* Sb2O3 [Pccn], N on O's site, in the growth that favours it most: ML-r2SCAN with HSE06 band edges (remark: further charges may be stable) formation energy with the Fermi level at midgap 1.84 eV
* Cs2Sc2USe6 [C2/m], vacancy on the cesium sublattice (VCs), in the growth that favours it most: ML-r2SCAN with HSE06 band edges (remark: further charges may be stable) formation energy with the Fermi level at midgap 0.19 eV
* Mg2ZnS3 [Cc], Cl on S's site: an ML model of the study of a defect (r2SCAN, against HSE06's band edges) (remark: further charges may be stable) energy of formation of the defect with the Fermi energy at the gap centre, in the growth limit that favours it 0.22 eV
* Ge3TeSe2 [P3m1], cobalt atom occupying a germanium lattice site (CoGe), in the growth that favours it most: ML-r2SCAN+rVV10 with HSE06 band edges (remark: further charges may be stable) formation energy with the Fermi level at midgap 0.81 eV
* MgZn2Te3 [Cc], nitrogen atom occupying a tellurium lattice site (NTe), in the growth that favours it most: ML-r2SCAN+rVV10 with HSE06 band edges (remark: further charges may be stable) formation energy with the Fermi level at midgap 1.38 eV
* P2S7 [P21/c], In on S's site, in the growth that favours it most: ML-r2SCAN+rVV10 with HSE06 band edges (remark: further charges may be stable) formation energy with the Fermi level at midgap 2.21 eV
* Cu2SiTe3 [Cc], interstitial H: an ML model of the study of a defect (r2SCAN+rVV10, against HSE06's band edges) (remark: further charges may be stable) energy of formation of the defect with the Fermi energy at the gap centre, in the growth limit that favours it 1.06 eV
* AlSi2S [P-3m1], aluminum-on-silicon antisite defect (AlSi), in the growth that favours it most: ML-r2SCAN with HSE06 band edges (remark: further charges may be stable) formation energy with the Fermi level at midgap 0.91 eV
* Cu4GeO4 [Pna2_1], vacancy on the germanium sublattice (VGe), in the growth that favours it most: ML-r2SCAN with HSE06 band edges (remark: further charges may be stable) formation energy with the Fermi level at midgap 2.89 eV
* YGa3O6 [Pbca], hydrogen interstitial defect (H_{i}), in the growth that favours it most: ML-r2SCAN with HSE06 band edges (remark: further charges may be stable) formation energy with the Fermi level at midgap 0.18 eV
* MgHgCd2S4 [I-42m], lithium atom occupying a magnesium lattice site (LiMg), in the growth that favours it most: ML-r2SCAN+rVV10 with HSE06 band edges (remark: further charges may be stable) formation energy with the Fermi level at midgap 0.37 eV
* Ba2Ge7O16 [P-4b2], vacancy on the barium sublattice (VBa), in the growth that favours it most: ML-r2SCAN with HSE06 band edges (remark: further charges may be stable) formation energy with the Fermi level at midgap 2.86 eV
* Ga2GeSe4 [P-3m1], germanium-on-selenium antisite defect (GeSe), in the growth that favours it most: ML-r2SCAN with HSE06 band edges (remark: further charges may be stable) formation energy with the Fermi level at midgap 1.26 eV
* MgSn2O3 [Pnma], interstitial H, in the growth that favours it most: ML-r2SCAN with HSE06 band edges (remark: further charges may be stable) formation energy with the Fermi level at midgap 1.53 eV
* scheelite CaWO4, lithium atom occupying a calcium lattice site (LiCa), in the growth that favours it most: ML-r2SCAN with HSE06 band edges (remark: further charges may be stable) formation energy with the Fermi level at midgap 0.56 eV
* BaTeS3 [Pnma], cobalt atom occupying a tellurium lattice site (CoTe), in the growth that favours it most: ML-r2SCAN+rVV10 with HSE06 band edges (remark: further charges may be stable) formation energy with the Fermi level at midgap 1.64 eV